Values estimated by a neural network (not simulated directly)

We ran ML-PBEsol on Ag6Pd6PtAu39 [I4/mmm] and found that its resistivity ρ at 300 K is 4.4 μΩ·cm. When TiGa2Al [P-3m1] is calculated with ML-PBEsol+SOC, the resistivity ρ at 300 K is 19 μΩ·cm. When intermetallic SmIrZn [Pnma, #62] is calculated with ML-r2SCAN, the resistivity ρ at 300 K is 33 μΩ·cm. When intermetallic Ni3PtAl4 [I4/mmm, #139] is calculated with ML-r2SCAN, the resistivity ρ at 300 K is 9 μΩ·cm. When Hf4BC3 [Pm-3m, #221] is calculated with ML-PBEsol+SOC, the resistivity ρ at 300 K is 19 μΩ·cm. When HfFe4B4W3 [Cm, #8] is calculated with ML-r2SCAN, the resistivity ρ at 300 K is 66 μΩ·cm. We ran ML-r2SCAN on intermetallic LiCuAl4 [I4/mmm, #139] and found that its resistivity ρ at 300 K is 8 μΩ·cm. We ran ML-PBEsol on Li5MgSb2 [R-3m] and found that its resistivity ρ at 300 K is 28 μΩ·cm.